Machine-learning estimates for known or invented materials:

formula  symmetry  case  method  remark  result
amorphous Hf₀.₁₂Ge₀.₂₃As₀.₂₈O₀.₃₇  -  -  ML-r2SCAN with HSE06's shift  a learned potential made the glass; this method failed a lab check  estimated optical band gap (Tauc) 2.23 eV
AlAs/In0.1875Al0.625Ga0.1875P on InP(001)  -  -  ML-HSE06 + spin-orbit coupling  this method failed a lab check  valence band offset of AlAs with respect to In₀.₁₈₇₅Al₀.₆₂₅Ga₀.₁₈₇₅P 0.09 eV
amorphous Zr0.6Hf0.4O2 on InGaAs2  -  -  ML-r2SCAN with hybrid band edges  a learned potential made the glass; this method failed a lab check  ΔE_c (Zr₀.₆Hf₀.₄O₂ minus InGaAs₂) 2.50 eV
amorphous Si61Al16Ca13H10 oxide  -  -  ML-r2SCAN+rVV10  a learned potential made the glass  Young's modulus of elasticity 68 GPa
In2Te3  I41md  Mg on In's site  ML-r2SCAN+rVV10 with HSE06 band edges  further charges may be stable  transition level ε(+1/0) measured from the VBM 0.22 eV
ZrMo₂B₂(1 0 0) slab  P4/mbm, #127  -  an ML model of the study of adsorption in HSE06+D4 (starting from r2SCAN's structures)  -  energy of adsorption of hydrogen from D4-corrected HSE06 -1.32 eV
Ag2ZnAlTe4  I-4  -  ML-r2SCAN  -  unscreened plasma frequency 2.50 eV
MnP-structured NiSi (111)–Al (111) interface  -  -  ML-r2SCAN+rVV10  this method failed a lab check  work of separation 2.49 J m⁻²